junction between BiInO3 and SrSn0.5Hf0.5O3, pseudomorphic on LaScO3(001) by an ML model of a dielectric-dependent hybrid with spin–orbit coupling (remark: this method failed a lab check) -> ΔEc (second layer relative to the first layer) 1.95 eV
junction between PbHfO3 and NaNb0.75Ta0.25O3, pseudomorphic on LaScO3(001) by an ML model of a dielectric-dependent hybrid with spin–orbit coupling (remark: this method failed a lab check) -> ΔEc (second layer relative to the first layer) -0.87 eV
junction between SrSn0.5Hf0.5O3 and Bi0.5Y0.5ScO3, pseudomorphic on CaZr0.5Ge0.5O3(001) by an ML model of a dielectric-dependent hybrid with spin–orbit coupling (remark: this method failed a lab check) -> ΔEc (second layer relative to the first layer) -1.08 eV
junction between LaScO3 and KTaO3, pseudomorphic on SrTiO3(001) by an ML model of a dielectric-dependent hybrid with spin–orbit coupling (remark: this method failed a lab check) -> ΔEc (second layer relative to the first layer) -2.68 eV
junction between β-Al1.25In0.5Ga0.25O3 and β-Al0.5In0.25Ga1.25O3, pseudomorphic on β-Ga2O3(001) by an ML model of a dielectric-dependent hybrid with spin–orbit coupling (remark: this method failed a lab check) -> ΔEc (second layer relative to the first layer) -0.24 eV
junction between Ca0.5Sr0.5TiO3 and KTaO3, pseudomorphic on PbZrO3(001) by an ML model of a dielectric-dependent hybrid with spin–orbit coupling (remark: this method failed a lab check) -> ΔEc (second layer relative to the first layer) -0.04 eV
junction between Pb0.5Ca0.5HfO3 and PbSnO3, pseudomorphic on BaSnO3(001) by an ML model of a dielectric-dependent hybrid with spin–orbit coupling (remark: this method failed a lab check) -> ΔEc (second layer relative to the first layer) -1.92 eV
junction between Pb0.5Ca0.5TiO3 and YInO3, pseudomorphic on SrTiO3(001) by an ML model of a dielectric-dependent hybrid with spin–orbit coupling (remark: this method failed a lab check) -> ΔEc (second layer relative to the first layer) 1.51 eV
junction between KNb0.75Ta0.25O3 and AgTaO3, pseudomorphic on SrTiO3(001) by an ML model of a dielectric-dependent hybrid with spin–orbit coupling (remark: this method failed a lab check) -> ΔEc (second layer relative to the first layer) 0.80 eV
junction between SrSnO3 and Pb0.5Ba0.5TiO3, pseudomorphic on Ba0.5Ca0.5ZrO3(001) by an ML model of a dielectric-dependent hybrid with spin–orbit coupling (remark: this method failed a lab check) -> ΔEc (second layer relative to the first layer) -0.16 eV
junction between Ag0.5K0.5SbO3 and CaSn0.75Hf0.25O3, pseudomorphic on AgSbO3(001) by an ML model of a dielectric-dependent hybrid with spin–orbit coupling (remark: this method failed a lab check) -> ΔEc (second layer relative to the first layer) 3.57 eV
junction between KNb0.5Ta0.5O3 and LaY0.5Al0.5O3, pseudomorphic on LaScO3(001) by an ML model of a dielectric-dependent hybrid with spin–orbit coupling (remark: this method failed a lab check) -> ΔEc (second layer relative to the first layer) 3.31 eV
junction between Ag0.5K0.5SbO3 and SrTiO3, pseudomorphic on LSAT(001) by an ML model of a dielectric-dependent hybrid with spin–orbit coupling (remark: this method failed a lab check) -> ΔEc (second layer relative to the first layer) 2.08 eV
junction between Na0.5K0.5TaO3 and CaTiO3, pseudomorphic on KTaO3(001) by an ML model of a dielectric-dependent hybrid with spin–orbit coupling (remark: this method failed a lab check) -> ΔEc (second layer relative to the first layer) 0.04 eV
junction between CaZrO3 and Pb0.5Ca0.5SnO3, pseudomorphic on PbTiO3(001) by an ML model of a dielectric-dependent hybrid with spin–orbit coupling (remark: this method failed a lab check) -> ΔEc (second layer relative to the first layer) -1.56 eV
junction between β-Al0.25In0.25Ga1.5O3 and β-AlGaO3, pseudomorphic on β-AlGaO3(001) by an ML model of a dielectric-dependent hybrid with spin–orbit coupling (remark: this method failed a lab check) -> ΔEc (second layer relative to the first layer) 1.04 eV
junction between PbTiO3 and KNbO3, pseudomorphic on LSAT(001) by an ML model of a dielectric-dependent hybrid with spin–orbit coupling (remark: this method failed a lab check) -> ΔEc (second layer relative to the first layer) -0.59 eV
junction between CaTiO3 and Sr0.5Ba0.5ZrO3, pseudomorphic on CaZr0.5Ti0.5O3(001) by an ML model of a dielectric-dependent hybrid with spin–orbit coupling (remark: this method failed a lab check) -> ΔEc (second layer relative to the first layer) 1.22 eV
Sr0.5Pb0.5TiO3/Sr0.5Ca0.5Hf0.25Sn0.75O3 on BiIn0.75Lu0.25O3(001) by an ML model of a dielectric-dependent hybrid with spin–orbit coupling (remark: this method failed a lab check) -> ΔEc (second layer relative to the first layer) 0.97 eV
LaScO3/K0.5Ag0.5Ta0.5Sb0.5O3 on BiAl0.75Sc0.25O3(001) by an ML model of a dielectric-dependent hybrid with spin–orbit coupling (remark: this method failed a lab check) -> ΔEc (second layer relative to the first layer) -1.56 eV
CaGeO3/KTaO3 on SrHfO3(001) by an ML model of a dielectric-dependent hybrid with spin–orbit coupling (remark: this method failed a lab check) -> ΔEc (second layer relative to the first layer) 0.55 eV
junction between PbSnO3 and BaGeO3, pseudomorphic on KSbO3(001) by an ML model of a dielectric-dependent hybrid with spin–orbit coupling (remark: this method failed a lab check) -> ΔEc (second layer relative to the first layer) -1.88 eV
junction between β-Al1.25In0.5Ga0.25O3 and β-Ga2O3, pseudomorphic on β-Al1.5Y0.5O3(−201) by an ML model of a dielectric-dependent hybrid with spin–orbit coupling (remark: this method failed a lab check) -> ΔEc (second layer relative to the first layer) -0.54 eV
junction between β-Ga1.25Al0.75O3 and β-In0.5Al0.5GaO3, pseudomorphic on β-Al0.5Ga1.5O3(010) by an ML model of a dielectric-dependent hybrid with spin–orbit coupling (remark: this method failed a lab check) -> ΔEc (second layer relative to the first layer) -0.97 eV